# Output of a DFT surrogate for materials that may not exist

Task: estimate the ML-r²SCAN result for an AlIn gate electrode on amorphous Al₂O₃ (remark: a learned potential made the glass; this method failed a lab check).
Answer: EWF 3.78 eV

Q: What does ML-r²SCAN give for a crystalline NiLu gate electrode on amorphous Al₂O₃, with 2 interfacial O atoms per nm² (remark: a learned potential made the glass; this method failed a lab check)?
A: The EWF is 3.35 eV.

Task: estimate the ML-r²SCAN result for a crystalline Ba₃TaC₄ gate electrode on amorphous HfO₂, with 7 interfacial O atoms per nm² (remark: a learned potential made the glass; this method failed a lab check).
Answer: EWF 3.54 eV

Q: What does ML-r²SCAN give for an AuCu gate electrode on amorphous SiO₂ (remark: a learned potential made the glass; this method failed a lab check)?
A: The EWF is 4.49 eV.

Task: estimate the ML-r²SCAN result for a crystalline Ir₃Os gate electrode on amorphous ZrO₂ (remark: a learned potential made the glass; this method failed a lab check).
Answer: EWF 4.93 eV

Task: estimate the ML-r²SCAN result for a largely disordered LuAu gate electrode on amorphous ZrO₂, with 4.5 interfacial O atoms per nm² (remark: a learned potential made the glass; this method failed a lab check).
Answer: EWF 3.51 eV

Task: estimate the ML-r²SCAN result for a crystalline Nb₃VN₄ gate electrode on amorphous HfSiO₄, with 7 interfacial O atoms per nm² (remark: a learned potential made the glass; this method failed a lab check).
Answer: EWF 5.65 eV

Task: estimate the ML-r²SCAN result for Hf3Cr on amorphous ZrO2 (remark: a learned potential made the glass; this method failed a lab check).
Answer: EWF 3.69 eV